Surrogate-model predictions

{"formula": "polar orthorhombic HfO2", "case": "one Lu atom in place of a host Hf atom paired with S substituting for O at nearest-neighbour distance", "xc": "ML-predicted HSE06", "remark": "shallow levels aren't counted", "thermodynamic charge transition level (+3/+1) from the valence band [eV]": 1.61}
{"formula": "4H-SiC", "sg": "P63mc", "case": "As at a site normally held by C directly beside an extra C atom between lattice sites", "xc": "estimated HSE06", "fixed-charge binding energy (q = +2) [eV]": -0.32}